Neither calculated nor measured, every value below is a machine-learned model's estimate of what the named method would find. Some random noise has been added.

For the film-substrate work of separation (including relaxation, with the impurity remaining on the surface where it is more stable) of Mo(110) bonded to Co-terminated CoSi(111) with 0.57 ML of Cl in between (remark: this method has passed no lab check, and failed one on pairs that react), estimated r2SCAN+rVV10 yields 0.5 J/m^2.
Result for Sn on Si's site next to interstitial vanadium in diamond cubic Si (Fd-3m), estimated HSE06 level, complex binding energy for neutral pair from neutral constituents (positive = bound): 0.7 eV.
This section concerns Hf-terminated SrHfO3(101) covered first with a sheet density of 1.4e15 F atoms per cm² and then with CuPd(110) (remark: this method failed a lab check: a work of adhesion's change between two substrates), whose relaxed separation energy per unit area in estimated r2SCAN+rVV10 is 1.7 J/m^2.
Using estimated HSE06, we find that the binding energy (positive if they attract) (between neutral defects) for the complex formed by a Be dopant on a Si site and a S dopant on a Ge site in zinc blende Si$_{0.5}$Ge$_{0.5}$ (F$\bar{4}$3m, modeled as an ordered alloy) is 2.63 eV.
For the Li interstitial at the buried interface of Zr2Cu-covered Si(100) (remark: an idealized interface), we find the estimated r²SCAN dopant segregation energy (positive if the dopant prefers the semiconductor interior to every interface site) to be -0.16 eV.
If you need the cluster binding energy (isolated neutral vacancy and dopants minus the neutral cluster) for a monovacancy with two Mg and two Be substituted in its first shell in diamond-cubic germanium, estimated HSE06 gives 3.0 eV.
Turning to an interstitial F atom held at the vacancy-dopant cluster Sn3V in germanium (Ge), the estimated HSE06 interstitial trapping energy (energy before capture minus energy after, neutral charge states throughout) amounts to 1.6 eV.
We consider the interface between Tl(0001) and PtSi(011) containing a sheet density of 9.4e14 C atoms per cm² (remark: not checked against measurements), for which the estimated r²SCAN work of separation is 1.0 J/m^2.
Within estimated r²SCAN, the film-substrate work of separation (including relaxation, with the impurity remaining on the surface where it is more stable) for the Ca(001)/WC-terminated W2C(110) interface with Al at an areal density of 12.5 nm^-2 (remark: not checked against measurements) comes to about 1.9 J/m^2.
Using estimated r²SCAN, we find that the work of adhesion (energy per area to part the interface into relaxed surfaces, leaving the impurity where the energy is lower) for the Pb(001)/Pd2Si(10-11) interface with Cl at 1.71 monolayer coverage (remark: not checked against measurements) is 0.9 J/m^2.
The table lists the estimated HSE06 defect-pair binding energy (all species neutral, positive for attraction) for an adsorbed Cl atom as a nearest neighbour of As occupying one S site in 1L MoS2 as about 1.9 eV.
If estimated HSE06 is used for B at an interstitial site added to a vacancy whose nearest neighbours include three Zn in α-germanium, the resulting trap binding energy (last interstitial only, all species neutral, positive if trapped) is 3.2 eV.
With the estimated HSE06 functional, the association energy (neutral defects, positive means attraction) for a Ca–Cr defect pair (Ca_Ge–Crᵢ) in diamond-cubic germanium (#227) works out to about 1.6 eV.
Entry for Mn on Ge's site next to interstitial Ru in zinc-blende SiGe (F-43m, an ordered alloy): estimated HSE06 E_b for neutral pair from neutral constituents (positive = bound) = about 1.8 eV.
Using estimated r²SCAN, we find that the relaxed film-substrate work of separation for the Rh(001)/bixbyite-type In2O3(110) interface after the addition of 1/4 ML of O (remark: not checked against measurements) is about 0.92 J/m^2.
